Read every value below as a machine-learned estimate of what the stated method would give, not as a calculation or measurement. Some random noise has been added.

Modelling a vacancy with one Bi and three Mg on neighbouring lattice sites in diamond cubic Si (Fd-3m) with surrogate hybrid DFT (HSE06), one finds that the full dissociation energy (cost of separating the cluster into a vacancy and individual dopants, all neutral) is 6.9 eV.
Surrogate hybrid DFT (HSE06) predicts the binding energy (positive if they attract) (between neutral defects) for the C interstitial neighboring the Na interstitial in zinc-blende GeSi (long-range-ordered alloy) to be 1.3 eV.
The surrogate DFT (r2SCAN) functional places the segregation energy per dopant atom for Be on the Si sublattice placed at the Ga-on-Si (001) interface (remark: an idealized interface) at -1.3 eV.
For Y substituting for Zn complexed with Nb substituting for Zn in zinc-blende ZnS, we find the surrogate hybrid DFT (HSE06) pairing energy (neutral pair from neutral constituents, isolated defects minus complex) to be 0.9 eV.
Using surrogate hybrid DFT (HSE06), we find that the binding energy of the complex for neutral pair from neutral constituents (energy cost of separating the pair) for a complex of Pd incorporated on the Al sublattice and Sb incorporated on the O sublattice in θ-aluminum(III) oxide is about 1.55 eV.
According to surrogate DFT (r2SCAN), the interfacial segregation energy (energy at the preferred interface site, taking the semiconductor interior as zero) for the Li_i defect at the buried interface of amorphous HfO2-covered Ge (001) (remark: an idealized interface; a learned potential made the glass) equals -2.6 eV.
The surrogate hybrid DFT (HSE06) value of the binding energy (positive if they attract) (between neutral defects) for the Mn_i-Au_i complex in bixbyite indium oxide is about 0.9 eV.
At the surrogate r2SCAN+rVV10 level, the relaxed film-substrate work of separation for Zr-terminated orthorhombic perovskite-structured CaZrO3 (010) coated with Ru (0001), with 0.87 ML of O at the boundary (remark: this method failed a lab check: a work of adhesion's change between two substrates) is about 0.7 J/m^2.
Within the surrogate DFT (r2SCAN) approximation, the work of separation for V-terminated 211 MAX-structured V2AlC (0001) covered first with S at 11.3 atoms per nm² and then with Sn (100) (remark: not checked against measurements) takes the value 0.2 J/m^2.
